Machine-learning estimates, not calculations

Formula  Method  Work of separation [J/m²]
Hf5Al3N(0001) grown on MgAu(111)  ML-predicted r2SCAN+rVV10  3.4